A fitted model's guesses for materials that may not exist

At the ML-DFT-r2SCAN level, SrRaLaAsO6 [P-1, No. 2] shows a hole effective mass mh* of 3.9 m_0.
At the ML-DFT-r2SCAN level, K3Ni2HP4O14 [P-1, No. 2] shows a hole effective mass mh* of 18.3 m_0.
According to ML-r2SCAN+rVV10, RhBrN2 [C2/m, No. 12] has a hole effective mass mh* of 1.22 m_0.
At the ML-DFT-r2SCAN level, RbFe2O3 [Cmcm, No. 63] shows a hole effective mass mh* of 11.1 m_0.
According to ML-r2SCAN+rVV10, AgMn2InTe4 [I-42m] has a hole effective mass mh* of 1.05 m_0.
According to ML-DFT-r2SCAN, Mg4BeSi5F30 [P-1] has a hole effective mass mh* of 20.7 m_0.
According to ML-r2SCAN+rVV10, C11H13F3O7 [P21, No. 4] has a hole effective mass mh* of 17.2 m_0.
According to ML-r2SCAN+rVV10, Ge3TcS8F48 [C2/m, No. 12] has a hole effective mass mh* of 46 m_0.